Surrogate-model predictions.

Task: estimate the ML model of the study of adsorption in HSE06+D4 (starting from r²SCAN's structures) result for Y2AgGe(101) surface (space group No. 11).
Answer: F adsorption energy (HSE06+D4) -3.05 eV